# Values estimated by a neural network for possibly hypothetical materials

With ML-hybrid DFT (HSE06), we obtain for a KSbSe2(11-1) slab (space group C2/c, monoclinic) (from the bulk band edges) an IP of 4.60 eV.